crystal  space group  theory  Eg (r2SCAN+SOC) [eV]
C4H15N5O5S  P-1, no. 2  ML-r²SCAN + SOC  4.52
BaGeZnS4  P21/m, no. 11  ML-r²SCAN + SOC  2.55
K2CdSbH  P21/m, no. 11  ML-r²SCAN + SOC  1.55
SrCr2AsO10  P-1, no. 2  ML-r²SCAN + SOC  2.42
As3H16C8S2N3  R3m, no. 160  ML-r²SCAN + SOC  3.40
In4Sb6O15  R3, no. 146  ML-r²SCAN + SOC  2.88
Cr3SF12  P-1, no. 2  ML-r²SCAN + SOC  1.35
La4OsCl4  C2/c, no. 15  ML-r²SCAN + SOC  0.62